Output of a DFT surrogate for materials that may not exist

Compound, Space group, Functional, Remark, Result
Al2I8Mn, C2/m, ML-r²SCAN+U+rVV10, -, energy separation to the next valence band of the same spin 0.019 eV
Ga6LaNi3Pd3, R-3m, ML-r2SCAN, -, bandwidth of the spin-wave dispersion 170 meV
BaCaMgO7Si2, P2_1, ML-r²SCAN shifted to the HSE06 gap, -, direct-transition absorption onset at α = 1 × 10⁴ cm⁻¹ 6.84 eV
glassy In15.4Sn12.4Ga9.8O62.5, -, ML-r²SCAN with HSE06's shift, a learned potential made the glass; this method failed a lab check, refractive index at 633 nm 2.058